RuSi (P2$_1$3) by ML-r2SCAN => modulus of rigidity (G) 114 GPa
Rb2ThCl8 (C2/m) by ML-r2SCAN+rVV10 => predicted bandgap energy 3.30 eV
Cu (Fm$\bar{3}$m), Sb in dilute solid solution by ML-r2SCAN => E$_{sol}$ relative to the pure solute element 0.85 eV
RbGa5Te8 (I-4m2), temperature: 300 by ML-r2SCAN+rVV10 => average LTC at room temperature excluding isotope scattering, from r2SCAN Boltzmann transport calculations 1.10 W/(m K)